Q: What does ML-DFT-r2SCAN give for yttrium scandium germanide (YSc2Ge2) (P-3m1, No. 164)?
A: The elastic constant (C13) is 44 GPa.

Task: estimate the ML-r2SCAN+rVV10 result for Ba2IrPt intermetallic (R3m, No. 160).
Answer: elastic constant (C13) 3 GPa

Q: What does ML-DFT-r2SCAN give for ZnSiTeO6 (P-31c, No. 163)?
A: The elastic constant (C13) is 71 GPa.

Q: What does ML-DFT-r2SCAN give for Y4NiC14 (P4/mnc)?
A: The elastic constant (C13) is 48 GPa.

Q: What does ML-DFT-r2SCAN give for Ca3IrAl8 intermetallic (R3m, No. 160)?
A: The elastic constant (C13) is 43 GPa.

Task: estimate the ML-DFT-r2SCAN result for Na11S2IO15 (P-1).
Answer: elastic constant (C13) 28 GPa

Q: What does ML-DFT-r2SCAN give for Li3Ba2B6O12F (P6_3/m, No. 176)?
A: The elastic constant (C13) is 38 GPa.

Task: estimate the ML-DFT-r2SCAN result for gallium aluminum arsenide (GaAl2As3) (Cc, No. 9).
Answer: elastic constant (C13) 39 GPa

Task: estimate the ML-DFT-r2SCAN result for ZrSn intermetallic (P6_3/mmc, No. 194).
Answer: elastic constant (C13) 66 GPa

Q: What does ML-r2SCAN+U give for Be18Al3CrO24 (P-31m)?
A: The elastic constant (C13) is 106 GPa.

Task: estimate the ML-DFT-r2SCAN result for Ti6RhIr5 intermetallic (C2/m, No. 12).
Answer: elastic constant (C13) 179 GPa

Task: estimate the ML-r2SCAN+rVV10 and r2SCAN result for tin sulfide (Sn2S) (R3m, No. 160).
Answer: elastic constant (C13) 21 GPa

Task: estimate the ML-DFT-r2SCAN result for CaIr2Si2 (P4/nmm).
Answer: elastic constant (C13) 131 GPa

Q: What does ML-DFT-r2SCAN give for HfCaCAs (P-3m1, No. 164)?
A: The elastic constant (C13) is 41 GPa.

Task: estimate the ML-DFT-r2SCAN result for Sc2NbRu9 (P4/mmm).
Answer: elastic constant (C13) 190 GPa

Q: What does ML-DFT-r2SCAN give for ordered Al0.5Ga0.5Pd5Au2 (I4/mmm, No. 139)?
A: The elastic constant (C13) is 158 GPa.

Task: estimate the ML-r2SCAN+rVV10 result for ordered Rb0.5Na0.5ZnP (P-3m1, No. 164).
Answer: elastic constant (C13) 11 GPa

Task: estimate the ML-DFT-r2SCAN result for Mg2Rh3 intermetallic (P4_2/mnm, No. 136).
Answer: elastic constant (C13) 106 GPa

Task: estimate the ML-DFT-r2SCAN result for CeIrAl intermetallic (Pnma, No. 62).
Answer: elastic constant (C13) 90 GPa

Q: What does ML-DFT-r2SCAN give for ScZn6Sn intermetallic (P4/mmm, No. 123)?
A: The elastic constant (C13) is 63 GPa.

Task: estimate the ML-DFT-r2SCAN result for HfZr3Ti8 intermetallic (R3m, No. 160).
Answer: elastic constant (C13) 75 GPa

Q: What does ML-r2SCAN+U give for Sr3Cr2MoO9 (P63/mmc)?
A: The elastic constant (C13) is 92 GPa.

Q: What does ML-DFT-r2SCAN give for YbRhGaGe (Pnma)?
A: The elastic constant (C13) is 71 GPa.

Q: What does ML-DFT-r2SCAN give for TiAlFeRu (P4mm)?
A: The elastic constant (C13) is 101 GPa.

Task: estimate the ML-DFT-r2SCAN result for Gd2Ir3Ga9 intermetallic (Cmcm, No. 63).
Answer: elastic constant (C13) 84 GPa

Q: What does ML-r2SCAN+rVV10 and r2SCAN give for GaGe4As (P3m1, No. 156)?
A: The elastic constant (C13) is 33 GPa.

Q: What does ML-DFT-r2SCAN give for SrYCd2P4Pd3 (Cmcm, No. 63)?
A: The elastic constant (C13) is 69 GPa.

Task: estimate the ML-DFT-r2SCAN result for La28Mg3In2CuRh (Cmcm, No. 63).
Answer: elastic constant (C13) 21 GPa

Q: What does ML-DFT-r2SCAN give for Y14Ti3V21CoAg7 (R-3m)?
A: The elastic constant (C13) is 57 GPa.

Q: What does ML-r2SCAN+rVV10 give for S2H8V2F6RbNO (Cmcm, No. 63)?
A: The elastic constant (C13) is 20 GPa.

Task: estimate the ML-DFT-r2SCAN result for LaPd3Ga2 intermetallic (P6/mmm, No. 191).
Answer: elastic constant (C13) 95 GPa

Task: estimate the ML-r2SCAN+rVV10 result for Ca9Si4Bi8Ru6 (C2/m, No. 12).
Answer: elastic constant (C13) 34 GPa